Estimates for ideal, clean interfaces

We ran ML-estimated r2SCAN+rVV10 on PtSi(011) [Pnma] deposited on AgBr(111) [Fm-3m] (remark: this method failed a lab check: work of separation) and found that its work of separation is 1 J/m².

We ran ML-estimated r2SCAN+rVV10 on In(001) [I4/mmm] deposited on LaNi2(100) [Fd-3m] and found that its work of separation is 2.3 J/m².